Estimates for ideal, clean interfaces

According to ML-predicted r²SCAN+rVV10, MoN(10−11) (δ-MoN structure) with a Cr(110) overlayer (remark: this method has passed no lab check, and failed one on pairs that react) has a work of separation of 4 J/m².

At the ML-predicted r²SCAN+rVV10 level, the rutile-type IrO2(101)/orthorhombic Cu2GeTe3(121) interface shows a work of separation of 1.3 J/m².

At the ML-predicted r²SCAN+rVV10 level, Fm-3m Pt(111) on P63mc BeO(0001)A (remark: this method failed a lab check: work of separation) shows a work of separation of 1.3 J/m².

At the ML-predicted r²SCAN+rVV10 level, the hexagonal Ti(10-10)/cubic GaSb(110) interface (remark: this method failed a lab check: work of separation) shows a work of separation of 2.8 J/m².

According to ML-predicted r²SCAN+rVV10, the half-Heusler NdPdBi(100)/SiO2(001) [I-42d] interface has a work of separation of 2 J/m².

At the ML-predicted r²SCAN+rVV10 level, the orthorhombic ZrPtGe(001)/B2 TbZn(111) interface shows a work of separation of 3.4 J/m².

At the ML-predicted r²SCAN+rVV10 level, P-6m2 MoC(10-10) on Fm-3m SnTe(100) (remark: this method failed a lab check: work of separation) shows a work of separation of 1.2 J/m².

At the ML-predicted r²SCAN+rVV10 level, the face-centered cubic Th(100)/rock-salt ThGe(100) interface shows a work of separation of 2.3 J/m².